Properties predicted by machine learning for possibly hypothetical materials (not simulated directly):

| crystal | theory | grain-boundary segregation free energy ΔG_seg [eV] |
|---|---|---|
| Al with Au in solid solution (400 K) | ML-r2SCAN | -0.47 |
| Y in hcp Co at 650 K | ML-r2SCAN | -1.37 |
| Mo with C in solid solution (900 K) | ML-r2SCAN | -2.19 |
| K in hcp Co at 600 K | ML-r2SCAN | -1.75 |
| Rh with Ba in solid solution (800 K) | ML-r2SCAN | -2.14 |
| Ta with La in solid solution (400 K) | ML-r2SCAN | -1.35 |
| Al with Pt in solid solution (750 K) | ML-r2SCAN | -0.56 |
| Mo with Sr in solid solution (800 K) | ML-r2SCAN | -2.21 |
| Al with Cd in solid solution (700 K) | ML-r2SCAN | -0.37 |
| Cu with Bi in solid solution (400 K) | ML-r2SCAN | -1.05 |
| Pd with Mn in solid solution (500 K) | ML-r2SCAN | -0.02 |
| N in Pt at 700 K | ML-r2SCAN | -0.35 |